At the ML-r2SCAN, quasi-harmonic to first order level, MoNi (Pmma, #51) shows a mean linear thermal expansion coefficient at room temperature from r2SCAN of 7.8 10⁻⁶/K.
At the ML-r2SCANh level, Nd₃Sc₅O₁₂ (Ia3̄d, #230) shows an optical permittivity ε_opt of 3.87.
At the ML-r2SCAN level, Cs₂KAl₃F₁₂ (R3̄m, #166) shows an optical permittivity ε_opt of 2.03.
According to ML-r2SCAN, Ni₃GeAl₅ (Cmce, #64) has a predicted band-gap energy of 0.00 eV.
According to ML-r2SCAN, BaSrAg₂Se₂F₂ (P4mm, #99) has a conduction-band effective mass of 0.31 m_0.
According to ML-r2SCAN, Nb₇N (I4/mmm, #139) has a predicted band-gap energy of 0.00 eV.
According to ML-r2SCAN+rVV10, glassy In–P–O–N (36.7 at.% In, 2.8 at.% P, 57.5 at.% O and 3 at.% N) (remark: a learned potential made the glass) has a formation energy E_f of -1.80 eV/atom.
According to ML-r2SCAN+rVV10, monolayer PbI2 on Nb2CS2 has an unrelaxed work of separation W_sep of 0.21 J/m2.
According to ML-r2SCAN+rVV10 with HSE06 band edges, interstitial Ca in CaSr2As2 (P63/mmc) (remark: further charges may be stable) has a (0/+1) CTL above the VBM of 1.48 eV.
At the ML-r2SCAN level, a single tin impurity atom in elemental silver (Ag) (Im3̄m, #229) shows a ΔH_sol (elemental solute reference) of 0.07 eV.
At the ML-r2SCAN+rVV10 on a learned potential's paths level, Sr migration by the interstitial mechanism in Sr2Ge3O8 (C2/m) (charge: 2, path: the easiest) shows a migration barrier Em of 0.88 eV.
According to ML-r2SCAN with HSE06 band edges, europium on the dysprosium site in double perovskite Sr₂DyNbO₆ (in the growth environment that most promotes this defect) (remark: further charges may be stable) has a midgap formation energy of 0.02 eV.